This document contains no calculations or measurements, only machine-learned estimates of what each named method would give. Some random noise has been added.

The table lists the ML-estimated HSE06 association energy for neutral defects (energy released on pairing) for the Nb–Ag complex (Nbᵢ–Agᵢ) in anatase TiO₂ as about 0.25 eV.
Modelling the nearest-neighbour pair of an adsorbed O atom and substitutional As on the Mo site in MoTe$_{2}$ monolayer with ML-estimated HSE06, one finds that the neutral binding energy (referenced to the two isolated neutral defects, positive if pairing is favoured) is 1.3 eV.
ML-estimated HSE06 predicts the pair binding energy (neutral defects, positive if bound) for Al on In's site next to Se on P's site in zinc-blende InP (F-43m) to be 0.2 eV.
Q: What is the ML-estimated HSE06 binding energy (positive if they attract) (between neutral defects) for Cu$_{C}$–H$_{i}$ in cubic diamond (carbon)? A: about 3.3 eV.
Property: binding energy (positive if they attract) (between neutral defects); system: C at an interstitial site adjacent to Co at the Hf position (C<sub>i</sub>–Co<sub>Hf</sub>) in monoclinic HfO<sub>2</sub> (P2<sub>1</sub>/c, No. 14); ML-estimated HSE06 value: 3.19 eV.
Note that the ML-estimated HSE06 binding energy (positive if they attract) (between neutral defects) for the Pd_Ga–H_O center in beta-gallium sesquioxide (C2/m) is -0.27 eV.
Our ML-estimated HSE06 estimate of the binding energy Eb (> 0 is attractive) for neutral defects for B substituting for Zn adjacent to Ta substituting for Zn in wurtzite zinc(II) oxide is about 0.5 eV.
We consider niobium on the tin site complexed with a nickel interstitial defect in rutile stannic oxide, for which the ML-estimated HSE06 binding energy (positive if they attract) (between neutral defects) is 0.04 eV.
Based on ML-estimated HSE06, the binding energy (positive if they attract) (between neutral defects) for the Cl–Ti complex (Cl_{O}–Ti_{Al}) in rhombohedral lanthanum aluminum oxide is estimated at 0.8 eV.
With the ML-estimated HSE06 functional, the binding energy E_b (energy released on pairing) for neutral pair from neutral constituents for the Vac_Hf–Pd_Zr center in HfZrO₄ (Pc, ordered alloy) works out to 1.2 eV.
Density functional theory with ML-estimated HSE06 puts the pair binding energy (energy cost of separating the pair) for neutral pair from neutral constituents for a vacancy of Ga next to Br on As's site in cubic GaAs at 3.3 eV.
Note on the complex formed by molybdenum at the cerium position and bismuth at the cerium position in ceria (CeO$_{2}$) (Fm$\bar{3}$m, no. 225): E_b (neutral pair from neutral constituents, > 0 is attractive) with ML-estimated HSE06 is 1.4 eV.
